| Formula | Functional | Remark | Energy of formation ΔEf [eV per atom] |
|---|---|---|---|
| amorphous Fe92Al8 oxide | ML-r2SCAN+rVV10 | a learned potential made the glass | -2.12 |
| melt-quenched amorphous 76.5SnO₂-9.3B₂O₃-14.2WO₃ (mol%) | ML-r2SCAN+rVV10 | a learned potential made the glass | -1.88 |
| melt-quenched amorphous 77.5HfO₂-15.6Nb₂O₅-6.9SiO₂ (mol%) | ML-r2SCAN+rVV10 | a learned potential made the glass | -3.43 |
| melt-quenched amorphous S₁₆Ga₁₅Se₆₉ | ML-r2SCAN+rVV10 | a learned potential made the glass | -0.15 |
| amorphous Hf72Zr17Al11 oxide | ML-r2SCAN+rVV10 | a learned potential made the glass | -3.67 |
| amorphous Bi69H20C11 at 2.307 g/cm³ | ML-r2SCAN+rVV10 | a learned potential made the glass | 0.16 |
| melt-quenched amorphous C₆₀H₁₅Li₁₂Ir₁₃ (mass density 2.766 g cm⁻³) | ML-r2SCAN+rVV10 | a learned potential made the glass | 0.28 |
| melt-quenched amorphous B₅C₄₉H₄₆ (mass density 1.763 g cm⁻³) | ML-r2SCAN+rVV10 | a learned potential made the glass | 0.12 |
| amorphous Si59Sr26Na15 oxide | ML-r2SCAN+rVV10 | a learned potential made the glass | -3.03 |
| amorphous Ba32Ga30Zn25S13 oxide | ML-r2SCAN+rVV10 | a learned potential made the glass | -2.35 |
| melt-quenched amorphous 34.7SiO₂-16.7Ta₂O₅-32ZrO₂-16.7Nb₂O₅ (mol%) | ML-r2SCAN+rVV10 | a learned potential made the glass | -3.08 |
| melt-quenched amorphous 85.6HfO₂-7Ta₂O₅-7.5MgO (mol%) | ML-r2SCAN+rVV10 | a learned potential made the glass | -3.60 |